Estimates, from a fitted model

Columns: ML-estimated work function [eV]; ML-estimated Debye temperature [K]; ML-estimated shear modulus μ [GPa]; ML-estimated volume per atom [Å³]; ML-estimated formation enthalpy per atom [eV/atom]
TiC<sub>0.912</sub>B<sub>0.048</sub>, 4.32 937 191 10.55 -0.96
Sm<sub>0.4</sub>B<sub>1.6</sub>O<sub>3</sub>, 4.87 642 73 9.66 -3.02
La<sub>0.5</sub>Sr<sub>0.5</sub>B<sub>6</sub>, 2.63 846 150 10.07 -0.47
TlBi<sub>0.88</sub>Sb<sub>0.12</sub>Te<sub>2</sub>, 4.77 157 19.7 33.7 -0.25
Y<sub>3</sub>Ge<sub>5</sub>, 3.88 337 47.4 21.0 -0.77
AgGeS<sub>3</sub>Bi, 5.41 193 16.4 23.2 -0.31
K<sub>2</sub>Te<sub>5</sub>, 4.18 144 9.0 37.2 -0.54
Ag<sub>3</sub>BS<sub>3</sub>, 5.14 148 8.4 18.95 -0.24
Tl<sub>3</sub>La<sub>5</sub>, 3.14 150 19.3 32.7 -0.47
Pr<sub>2</sub>P<sub>4</sub>O<sub>7</sub>, 4.36 405 40.9 14.41 -2.82
La<sub>2</sub>Si<sub>0.05</sub>C<sub>2.899</sub>, 2.53 349 43.2 17.30 -0.35
ZrO0.248B5.952, 4.96 805 132 8.78 -0.50
Nb<sub>17</sub>Si<sub>31</sub>, 4.46 681 152 14.59 -0.56
YS3, 5.09 296 28.6 21.3 -1.63
ErAsO<sub>4</sub>, 5.62 440 62 12.83 -2.72
Zn<sub>0.76</sub>Sn<sub>1.24</sub>N<sub>2</sub>, 4.73 435 74 13.60 -0.09
AlS<sub>2</sub>, 5.24 391 30.0 19.69 -1.06
Nb<sub>2</sub>GeTe<sub>4</sub> (#14), 4.47 215 31.6 26.1 -0.55
Ho5Er3, 3.14 186 27.0 30.9 -0.09
Pb<sub>5</sub>Ba<sub>9</sub>O<sub>4</sub>, 2.54 161 18.0 32.8 -1.63
In<sub>2</sub>HfNa<sub>2</sub>S<sub>6</sub>, 4.66 215 15.9 23.8 -1.25
HfCuSF, 4.28 313 54 14.43 -1.87
RbRh2As2, 1.56 227 30.1 22.1 -0.65
BiSeCl, 5.16 149 12.7 27.4 -0.67